Estimated by a model fitted to DFT

crystal  functional  remark  work of separation [J/m²]
IrGe(101)/Sb₂Te₃(0001) interface  surrogate r²SCAN+rVV10  this method failed a lab check: work of separation  1.14
F-43m ScNiBi(110) on Pnma GeSe(100)  surrogate r²SCAN+rVV10  -  0.95
ScSb(100)/CuAl(001) interface  surrogate r²SCAN+rVV10  -  2.08
ZrGe(001)/Hf₅Al₃N(0001) interface  surrogate r²SCAN+rVV10  -  3.23
R-3c InF3(01-12) on P63/mmc InGaO3(0001)  surrogate r²SCAN+rVV10  -  1.4
Bi₄Se₃(0001)/CoSi(100) interface  surrogate r²SCAN+rVV10  -  0.94
Hf₂Ge(101)/CrB₄(100) interface  surrogate r²SCAN+rVV10  -  4.19
Fm-3m ZrN(100) on Cmcm ZrSi2(001)  surrogate r²SCAN+rVV10  -  1.95
Pnma CaTiO3(010) on Fd-3m Ge(110)  surrogate r²SCAN+rVV10  -  0.85
MgAu(110)/RuO₂(101) interface  surrogate r²SCAN+rVV10  -  2.18
Pa(110)/MnIr(112) interface  surrogate r²SCAN+rVV10  -  4.58
WSe₂(0001)/GaS(0001) interface  surrogate r²SCAN+rVV10  -  0.26